{"formula": "3C-Ag", "case": "isolated Zn solute atom", "xc": "ML-DFT-r2SCAN", "solution energy referenced to the solute's elemental chemical potential [eV]": -0.06}
{"formula": "Ru", "sg": "P6₃/mmc", "case": "isolated Co solute atom", "xc": "ML-DFT-r2SCAN", "solution energy referenced to the solute's elemental chemical potential [eV]": 0.57}
{"formula": "Fe", "sg": "Im-3m", "case": "isolated Sn solute atom", "xc": "ML-DFT-r2SCAN", "solution energy referenced to the solute's elemental chemical potential [eV]": 0.87}
{"formula": "Cr", "sg": "Im-3m", "case": "dilute Si solute", "xc": "ML-DFT-r2SCAN", "solution energy referenced to the solute's elemental chemical potential [eV]": -0.51}